| formula | symmetry | system | functional | remark | result |
|---|---|---|---|---|---|
| AgHgGaS3 | I-42d | - | ML-r2SCAN+rVV10 | - | rigidity modulus 17 GPa |
| HfN on an InAlAs2(001) substrate | - | - | ML-r2SCAN | - | specific interface energy γi 1.0 J/m² |
| amorphous aluminum tantalum barium oxide (Al0.48Ta0.42Ba0.1O1.87) | - | - | ML-r2SCAN+rVV10 | a learned potential made the glass | dens. 5.8 g/cm^3 |
| LuLa2Ga3O9(11-20) | P63cm | - | ML-r2SCAN | - | E_vac − E_VBM 5.9 eV |
| ZnGaON | Pmn21 | - | ML-r2SCAN+rVV10 | - | estimated band-gap energy 1.6 eV |
| CuAl2 on an AlN(000-1) substrate | - | - | ML-r2SCAN with HSE06 band edges | this method failed a lab check | ΦBn 1.9 eV |
| In0.4375Al0.5625As0.375Sb0.625/InAs on GaSb(001) | - | - | ML-HSE06 + SOC | this method failed a lab check | valence band offset ΔEv (positive if lower in InAs) 0.2 eV |
| S2CoGa(100) | F-43m | - | ML-r2SCAN | - | r²SCAN ΔE_ads(C) 4.0 eV |
| junction between Al0.25Ga0.75As0.5625Sb0.4375 and Hg0.375Cd0.375Mg0.25S0.625Se0.375, coherently strained to (001)-oriented InP | - | - | ML-HSE06 + SOC | this method failed a lab check | conduction band offset ΔEc (positive if lower in Al0.25Ga0.75As0.5625Sb0.4375) -0.8 eV |
| AlErO3–Si interface | - | - | ML-r2SCAN with hybrid band edges | a learned potential made the glass; this method failed a lab check; 4f levels left out | ΔEc (barrier for electrons) 1.7 eV |
| TaY deposited on HfO2, interfacial oxygen 2 nm⁻² | - | - | ML-r2SCAN | a learned potential made the glass | unrelaxed W_sep 3.7 J/m² |
| Mo16N21 | Fmm2 | - | ML-r2SCAN | - | intrinsic resistivity at 300 K 52 μΩ-cm |
| Y2NiSb4 | P-4m2 | - | ML-r2SCAN+rVV10 | - | plasma frequency 4.4 eV |
| Mo | Im-3m | dilute Cr solute | ML-r2SCAN | - | heat of solution ΔH_sol from the pure element 0.2 eV |
| crystalline LaZrN2 deposited on ZrO2, interfacial oxygen 4.5 nm⁻² | - | - | ML-r2SCAN | a learned potential made the glass | unrelaxed W_sep 4.6 J/m² |
| amorphous Ti59Zr41 oxide | - | - | ML-r2SCAN | a learned potential made the glass | DC dielectric constant 28 |